Machine-learning estimates, not calculations

Within ML-estimated r2SCAN+rVV10, the bismuth ruthenate (110) [Fd-3m]/germanium telluride (11-20) [R3m] interface (remark: this method failed a lab check: work of separation) is found to have a work of separation per unit area of 0.9 J/m2. Within ML-estimated r2SCAN+rVV10, the magnesium(10-10) [P6₃/mmc]/diplatinum silicide (101) [I4/mmm] interface is found to have a work of separation per unit area of 2.6 J/m2. Within ML-estimated r2SCAN+rVV10, P63/mmc Ti3SiC2(10-12) on Pnma NiSi(111) is found to have a work of separation per unit area of 3.2 J/m2. Within ML-estimated r2SCAN+rVV10, Cmce Ga(001) on P63/mmc Cd(10-11) is found to have a work of separation per unit area of 1.2 J/m2. the barium molybdate (001) [I4₁/a]/strontium oxide (100) [Fm-3m] interface was studied in ML-estimated r2SCAN+rVV10, where its work of separation per unit area equals 0.5 J/m2. the nickel monoaluminide (110) [Pm-3m]/vanadium diboride (10-12) [P6/mmm] interface was studied in ML-estimated r2SCAN+rVV10, where its work of separation per unit area equals 3.5 J/m2. Within ML-estimated r2SCAN+rVV10, the dimolybdenum boride (101) [I4/mcm]/tantalum diantimonide (10-1) [C2/m] interface is found to have a work of separation per unit area of 2.7 J/m2. Within ML-estimated r2SCAN+rVV10, the Gd₃GaO₆(110) [Cmc2₁]/silicon(100) [Fd-3m] interface is found to have a work of separation per unit area of 1.3 J/m2. Within ML-estimated r2SCAN+rVV10, the Hf₃Si₂(100) [P4/mbm]/yttrium oxyfluoride (01-12) [R-3m] interface (remark: this method failed a lab check: work of separation) is found to have a work of separation per unit area of 2.1 J/m2. Within ML-estimated r2SCAN+rVV10, the nickel carbide (10-14) [R-3c]/trinickel silicide (100) [Pm-3m] interface is found to have a work of separation per unit area of 4.4 J/m2. Within ML-estimated r2SCAN+rVV10, tantalum(110)/dimolybdenum nitride (101) (remark: this method has passed no lab check, and failed one on pairs that react) is found to have an interface separation energy of 4.9 J/m2. the palladium diarsenide (110) [Pa-3]/niobium phosphide (101) [I4₁md] interface was studied in ML-estimated r2SCAN+rVV10, where its work of separation per unit area equals 2.8 J/m2. Within ML-estimated r2SCAN+rVV10, Pm-3m HoRh(110) on I4/mcm Co2B(101) is found to have a work of separation per unit area of 3.8 J/m2. Within ML-estimated r2SCAN+rVV10, the LaRh₂(100) [Fd-3m]/AlInP₂(112) [P-4m2] [zincblende (110)] interface (remark: this method failed a lab check: work of separation) is found to have a work of separation per unit area of 2.5 J/m2. the manganese aluminum (001) [P4/mmm]/barium hexafluorostannate (11-20) [R-3] interface was studied in ML-estimated r2SCAN+rVV10 (remark: this method failed a lab check: work of separation), where its work of separation per unit area equals 1.4 J/m2. the dititanium nitride (210) [P4₂/mnm]/molybdenum ditelluride (0001) [P6₃/mmc] interface was studied in ML-estimated r2SCAN+rVV10 (remark: this method failed a lab check: work of separation), where its work of separation per unit area equals 1.5 J/m2. Within ML-estimated r2SCAN+rVV10, the indium monotelluride (111) [Fm-3m]/silicon nitride (10-10) [P6₃/m] interface (remark: this method failed a lab check: work of separation) is found to have a work of separation per unit area of 1.6 J/m2. Fm-3m Pd(100) on Pm-3n V3Ge(110) was studied in ML-estimated r2SCAN+rVV10, where its work of separation per unit area equals 5.3 J/m2. Within ML-estimated r2SCAN+rVV10, the yttrium dihydride (111) [Fm-3m]/Cu₂CdSnTe₄(101) [I-42m] interface (remark: this method failed a lab check: work of separation) is found to have a work of separation per unit area of 1.6 J/m2. Within ML-estimated r2SCAN+rVV10, the carbon(0001) [P6₃/mmc]/Pd₂Ge(10-10) [P-62m] interface is found to have a work of separation per unit area of 0.6 J/m2. the Hf₅Ge₃(10-10) [P6₃/mcm]/praseodymium dihydride (110) [Fm-3m] interface was studied in ML-estimated r2SCAN+rVV10, where its work of separation per unit area equals 2.3 J/m2. the dimolybdenum nitride (001) [I4₁/amd]/Mn₂Au(001) [I4/mmm] interface was studied in ML-estimated r2SCAN+rVV10, where its work of separation per unit area equals 3 J/m2. the gallium oxide (100) [C2/m]/barium zincate (01-12) [P3₁21] interface was studied in ML-estimated r2SCAN+rVV10, where its work of separation per unit area equals 1.4 J/m2. Within ML-estimated r2SCAN+rVV10, the Hf₅Al₃N(0001) [P6₃/mcm]/gallium arsenide (111)B [F-43m] interface (remark: this method failed a lab check: work of separation) is found to have a work of separation per unit area of 2.7 J/m2.